Rough figures, taken from calculations and perturbed at random.

Based on approximate HSE, the highest TS energy among impurity hops for Cd migration by the vacancy mechanism in MgO (Fm-3m, rock-salt, on Mg's site, paired with a vacancy of Mg, charge -2) is estimated at 1.53 eV.
Q: What is the approximate r²SCAN highest TS energy among impurity hops for diffusion of the Ag_Al-V_Al complex in Al? A: about 0.1 eV.
Question: For C migration by the vacancy mechanism in AlN (P63mc, wurtzite, on N's site, paired with a vacancy of N, charge 0), what is the highest TS energy among impurity hops in approximate r²SCAN? Answer: 4.77 eV.
Checked the approximate r²SCAN highest TS energy among impurity hops for diffusion of the Ta_Hf-V_Hf complex in Hf1 O2 (Pca21, orthorhombic, polar orthorhombic, -3 charge state) and got about 2.6 eV.
If approximate HSE is used for diffusion of the Nb_Sn-V_Sn complex in O2 Sn1 (P42/mnm, tetragonal, rutile, -3 charge state), the resulting highest TS energy among impurity hops is 3.43 eV.
For diffusion of the Ni_Zr-V_Zr complex in N1 Zr1 (Fm-3m, cubic, rock-salt), the highest TS energy among impurity hops at the approximate r²SCAN level of theory is about 2.34 eV.
In approximate r²SCAN, the highest TS energy among impurity hops associated with diffusion of the Sc_Al-V_Al complex in Al1 N1 (-3 charge state) is about 1.6 eV.
Applied to diffusion of the Mn_Ag-V_Ag complex in Ag, approximate r²SCAN gives the highest TS energy among impurity hops as about 0.2 eV.
Next is diffusion of the C_N-V_N complex in B1 N1 (F-43m, cubic, zinc-blende, neutral), where approximate r²SCAN puts the highest TS energy among impurity hops at about 6.48 eV.
If approximate r²SCAN is used for diffusion of the Al_Ni-V_Ni complex in Ni1 Si2 (Fm-3m, cubic, fluorite-type) (remark: In r2SCAN the search met a form with two or more host atoms on other elements' sites, 3.2 eV under the path's top), the resulting highest TS energy among impurity hops is about 3.5 eV.
Approximate HSE | diffusion of the Zr_Ga-V_Ga complex in Ga1 N1 (-2 charge state) | highest TS energy among impurity hops | about 1.0 eV
If you need the highest TS energy among impurity hops for Ni migration by the vacancy mechanism in ZnO (P63mc, wurtzite, on Zn's site, paired with a vacancy of Zn, charge -2, unpaired electrons: 2), approximate HSE gives 1.19 eV.
System: diffusion of the In_Zn-V_Zn complex in Te1 Zn1 (-1 charge state); functional: approximate HSE; highest TS energy among impurity hops: 0.85 eV.
As for diffusion of the F_O-V_O complex in In2 O3 (Ia-3, cubic, bixbyite, +3 charge state) (remark: The guest and the vacancy have formal charges of one sign, so they may repel, and be kept together only by the definition), the highest TS energy among impurity hops with approximate HSE comes out at about 0.77 eV.
In approximate HSE, the highest TS energy among impurity hops associated with diffusion of the S_O-V_O complex in Ga2 O3 (C2/m, monoclinic, β-phase, +2 charge state) is 1.53 eV.
